ML-r2SCAN predicts that Lu3Zr6C8 [R3] has a predicted E_gap of 0.00 eV.
ML-r2SCAN+rVV10 gives tetragonal Pt2SnVSe6 [No. 83] a predicted E_gap of 0.00 eV.
ML-r2SCAN gives monoclinic ZnMnGe2O6 [No. 14] a predicted E_gap of 1.20 eV.
ML-r2SCAN predicts that orthorhombic SbW2B4 [No. 16] has a predicted E_gap of 0.00 eV.
ML-r2SCAN gives hexagonal Ba2IrGa3 [No. 194] a predicted E_gap of 0.00 eV.
ML-r2SCAN+rVV10 predicts that triclinic B18H12ClBi2O2Sc [No. 2] has a predicted E_gap of 2.61 eV.
ML-r2SCAN predicts that Nb6Ga6Co4Si3Ge8 [Pmma] has a predicted E_gap of 0.00 eV.
ML-r2SCAN predicts that orthorhombic CaB2C14 [No. 35] has a predicted E_gap of 0.05 eV.
ML-r2SCAN gives orthorhombic CaMg2ZnAsHO7 [No. 62] a predicted E_gap of 3.73 eV.
ML-r2SCAN predicts that Sn2Pa2O7 [Cmmm] has a predicted E_gap of 1.48 eV.
ML-r2SCAN predicts that monoclinic Y3GaOS [No. 11] has a predicted E_gap of 0.00 eV.
ML-r2SCAN+rVV10 predicts that InSi2I [P1] has a predicted E_gap of 0.79 eV.
ML-r2SCAN predicts that triclinic K2Ba2Y2Bi2O9 [No. 1] has a predicted E_gap of 2.81 eV.
ML-r2SCAN predicts that Sc4RhPd2Ga [R-3m] has a predicted E_gap of 0.00 eV.
ML-r2SCAN gives monoclinic RePd2Rh [No. 7] a predicted E_gap of 0.00 eV.
ML-r2SCAN+rVV10 gives CsLuHgTe3 [Cmcm] a predicted E_gap of 1.31 eV.